# Predictions of a model fitted to DFT for materials that may not exist

Within ML-r2SCAN+rVV10, a Fm-3m lithium fluoride (100)/P4/mmm MnPd(110) stack (remark: this method failed a lab check) is found to have a work of separation of 0.60 J m⁻².
a Fd-3m magnesium orthogermanate (110)/Fd-3m gadolinium stannate (110) stack was studied in ML-r2SCAN+rVV10 (remark: this method failed a lab check), where its work of separation equals 2.07 J m⁻².
an I4<sub>1</sub>md niobium arsenide (103)/R-3m AgRhO<sub>2</sub>(01-12) stack was studied in ML-r2SCAN+rVV10 (remark: this method failed a lab check), where its work of separation equals 1.72 J m⁻².
Within ML-r2SCAN+rVV10, an I4/mmm TiGa<sub>3</sub>(001)/Pm-3m barium stannate (100) stack (remark: this method failed a lab check) is found to have a work of separation of 2.39 J m⁻².
a P6/mmm LaCu<sub>2</sub>(10-11)/Pnma gadolinium orthogallate (001) stack was studied in ML-r2SCAN+rVV10 (remark: this method failed a lab check), where its work of separation equals 1.99 J m⁻².
Within ML-r2SCAN+rVV10, P63/mmc Ti2AlC(0001) on I4/mcm Fe2B(101) (remark: this method failed a lab check) is found to have a work of separation of 4.58 J m⁻².
an Im-3m lithium(110)/Fm-3m yttrium dihydride (110) stack was studied in ML-r2SCAN+rVV10 (remark: this method failed a lab check), where its work of separation equals 1.14 J m⁻².
Within ML-r2SCAN+rVV10, a Fm-3m rubidium hexachloroplumbate (111)/Pnma barium iodide (001) stack (remark: this method failed a lab check) is found to have a work of separation of 0.36 J m⁻².